However they are worded, all statements below give machine-learned estimates of the named method's results, not calculations or measurements. Some random noise has been added.

The predicted neutral-pair binding energy (positive when the pair is more stable than its separate neutral parts) for one Ag atom in an interstitial position immediately neighbouring one F atom in an interstitial position in BN (F-43m), using estimated HSE06, is 4.4 eV.
Result for the first-neighbour pair formed by the Mn_i defect and N occupying one O site in HfZrO4 (Pc), estimated HSE06 level, neutral complex binding energy: 3.9 eV.
In the estimated HSE06 description of one Ba atom in place of a host Cu atom next to Cl on the O sublattice in Cu2O (Pn-3m), the neutral complex binding energy is 0.6 eV.
Note that the estimated HSE06 pairing energy (isolated neutral defects minus neutral pair, positive if bound) for substitutional Mo on the Si site directly beside interstitial C in 4H-SiC is 1.6 eV.
In this work, the pair binding strength (energy by which the neutral pair lies below its separate neutral constituents) for an added Sc atom on top of the layer paired with the Na adatom at nearest-neighbour distance in monolayer MoS2 at the estimated HSE06 level is 1.1 eV.
At the estimated HSE06 level, the defect-defect binding energy for the first-neighbour pair formed by one C atom in place of a host O atom and the Ta_Hf substitutional defect in monoclinic HfO2 (remark: all defects neutral) is about 3.5 eV.
We consider the centre in GeO2 (P3121) resulting from the capture of the Zn interstitial by an empty O lattice site, for which the estimated HSE06 binding energy (cost of moving the two defects far apart, all species neutral) is 2.0 eV.
In the estimated HSE06 description of the first-neighbour pair formed by an extra Mo atom between lattice sites and an interstitial Zr atom in BAs, the association energy (energy released on pairing, with all species neutral) is about 1.3 eV.
